Values estimated by a neural network for real and hypothetical materials (not simulated directly)

1. HAuS (space group Fddd, No. 70): ML-HSE06 hybrid DFT ε_inf 5.6
2. Sn₄TeS₃ (space group Cmcm, No. 63): ML-r2SCAN meta-GGA r2SCAN-calculated ε_inf 16
3. VTiO₃ (space group C2/c, No. 15): ML-r²SCANh ε_inf 8
4. Mg₄Zn₂Cd₅HgTe₁₂ (space group Cc, No. 9): ML-r2SCAN meta-GGA r2SCAN-calculated ε_inf 6.8